Provenance: each value below was estimated by a machine-learned model emulating the named method, and none was calculated or measured. Some random noise has been added.

Within the surrogate HSE06 approximation, the defect-pair binding energy (all species neutral, positive for attraction) for the nearest-neighbour pair of the Pd_i defect and one In atom in place of a host Ge atom in germanium takes the value 1.45 eV.
Property: pairing energy (isolated neutral defects minus neutral pair, positive if bound); system: the 1NN complex of a single Be atom replacing Ge with As at a site normally held by Ge in SiGe, ordered as zinc blende (the real alloy is random); surrogate HSE06 value: 1.09 eV.
This section concerns the Fe_i defect next to an interstitial Ni atom in SiGe, whose pair stabilization energy (energy saved by combining two neutral defects into a neutral complex) in surrogate HSE06 is 0.7 eV.
Entry for the defect in germanium made by adding an interstitial Na atom to a monovacancy with three Sb substituted in its first shell (remark: all defects neutral): surrogate HSE06 binding energy of the added interstitial = about 1.2 eV.
The surrogate HSE06 functional places the pairing energy (isolated neutral defects minus neutral pair, positive if bound) for the first-neighbour pair formed by interstitial Co and one Cd atom in place of a host Ge atom in Ge (Fd-3m) at 1.7 eV.
The surrogate HSE06 result for the pair binding strength (energy by which the neutral pair lies below its separate neutral constituents) of an interstitial Sc atom next to Ba substituting for Ge in SiGe (F-43m) is 2.86 eV.
With exchange and correlation described by surrogate HSE06, the association energy (energy released on pairing, with all species neutral) for a substitutional Hf atom as a nearest neighbour of Se on a host lattice site in silicon is 1.4 eV.
Applied to substitutional Li on the Ge site adjacent to substitutional In in Ge (Fd-3m), surrogate HSE06 gives the pair dissociation energy (energy needed to split the neutral pair into isolated neutral defects) as about 1.3 eV.
Surrogate HSE06 puts the interstitial-to-cluster binding energy for a vacancy whose nearest neighbours include three C in Ge with an extra Cr atom between lattice sites attached (remark: all defects neutral) at 4.2 eV.
Here the binding energy for Ge with Fe at an interstitial site sitting right next to the Pt interstitial (remark: all defects neutral) is given by surrogate HSE06 as 1.10 eV.
Density functional theory with surrogate HSE06 puts the binding energy (cost of moving the two defects far apart, all species neutral) for the Fe interstitial and Ni at a site normally held by Si on neighbouring sites in SiGe, ordered as zinc blende (the real alloy is random) at 1.7 eV.
The surrogate HSE06 result for the binding energy (separated minus paired, all defects neutral) of the As-on-Ge substitution as a nearest neighbour of an interstitial Pt atom in SiGe is about 0.7 eV.
For Ru occupying one Si site directly beside Mn on the Si sublattice in silicon, the surrogate HSE06 pair binding strength (energy by which the neutral pair lies below its separate neutral constituents) is 1.66 eV.
Estimated binding energy (separated minus paired, all defects neutral) for a defect pair in Si (Fd-3m) with substitutional Co on the Si site next to F on the Si sublattice (surrogate HSE06): 2.09 eV.
